Surrogate-model predictions

ML-predicted r²SCAN+rVV10 gives Pnma CoB(001) on C2/m Sb2AsS2(20-1) (remark: this method failed a lab check: work of separation) a work of separation of 1.9 J m⁻².
ML-predicted r²SCAN+rVV10 predicts that a cubic MgAg (100)/hexagonal molybdenum monocarbide (10-10) junction has a work of separation of 2.9 J m⁻².
ML-predicted r²SCAN+rVV10 predicts that a monoclinic Ba2Bi2O5 (100)/δ-ZnCl2 (100) junction has a work of separation of 1.1 J m⁻².
ML-predicted r²SCAN+rVV10 gives a B2 VTc (110)/cubic aluminum arsenide (110) junction (remark: this method failed a lab check: work of separation) a work of separation of 2.6 J m⁻².
ML-predicted r²SCAN+rVV10 gives a fcc aluminum (111)/orthorhombic CaAg (010) junction a work of separation of 1.5 J m⁻².
ML-predicted r²SCAN+rVV10 gives a triclinic calcium pyrovanadate (100)/trigonal cadmium metaarsenate (10-10) junction a work of separation of 0.8 J m⁻².
ML-predicted r²SCAN+rVV10 predicts that a hexagonal neodymium (0001)/tetragonal niobium arsenide (101) junction has a work of separation of 3.1 J m⁻².
ML-predicted r²SCAN+rVV10 gives Fd-3m MgCu2(110) on I4/mmm MoSi2(001) a work of separation of 3.1 J m⁻².
ML-predicted r²SCAN+rVV10 gives a cubic SrPd2 (100)/orthorhombic Ir2Si (010) junction a work of separation of 2.9 J m⁻².
ML-predicted r²SCAN+rVV10 predicts that a hexagonal magnesium (10-10)/chalcopyrite copper aluminum ditelluride (103) junction (remark: this method failed a lab check: work of separation) has a work of separation of 1 J m⁻².
ML-predicted r²SCAN+rVV10 predicts that a D03 LaMg3 (100)/trigonal Ho2O2Se (01-11) junction (remark: this method failed a lab check: work of separation) has a work of separation of 1.5 J m⁻².
ML-predicted r²SCAN+rVV10 predicts that a hexagonal tungsten disulfide (0001)/palmierite-type Ba3P2O8 (01-15) junction has a work of separation of 0.4 J m⁻².
ML-predicted r²SCAN+rVV10 predicts that an orthorhombic IrGe (101)/hexagonal Nb4AlC3 (0001) junction has a work of separation of 4.5 J m⁻².
ML-predicted r²SCAN+rVV10 gives an orthorhombic AuSn4 (001)/monoclinic Co2Al9 (001) junction a work of separation of 1.8 J m⁻².
ML-predicted r²SCAN+rVV10 gives R-3 MgTiO3(10-14) on Ia-3 Dy2O3(110) a work of separation of 1.9 J m⁻².
ML-predicted r²SCAN+rVV10 gives a hafnium oxide (010) [Pbca]/rhombohedral cesium germanium iodide (11-20) junction a work of separation of 0.5 J m⁻².